According to ML-r2SCAN, Cu2Cd3ZnO6 (Pm) has an electron effective mass of 0.3 m_0.
At the ML-HSE06 level, NbCe3N4 (Cmmm) shows an estimated band-gap energy of 0.0 eV.
According to ML-r2SCAN with HSE06 band edges, Zr replacing La in WLa6O12 (R-3) (remark: further charges may be stable) has a (+1/0) CTL above the VBM of 3.5 eV.
According to ML-r2SCAN+rVV10 with HSE06 band edges, P63/mmc WS2(0001) on Pnma SrTa2O6(001) has a valence band lineup (WS2 measured from SrTa2O6) of 2.4 eV.
According to ML-r2SCAN, a neutral Pd vacancy in CuPdTh (Pmma) (at the Pd-rich extreme) has a formation energy E_f of 2.1 eV.
At the ML-r2SCAN+rVV10 with HSE06 band edges level, a native Zn interstitial in Zn3HgTe4 (P-6) (at the defect's most favorable μ limit) (remark: further charges may be stable) shows a formation energy with the Fermi level at midgap of 2.0 eV.
According to ML-r2SCAN+rVV10, InYSrBaSe5 (Cmc2_1) has an E_f of -1.9 eV per atom.
According to ML-HSE06 + SOC, the ZnSe/Al0.375Ga0.625As0.0625P0.9375 heterojunction (substrate: MgS0.5Se0.5(110)) (remark: this method failed a lab check) has a valence band lineup (ZnSe measured from Al0.375Ga0.625As0.0625P0.9375) of -0.5 eV.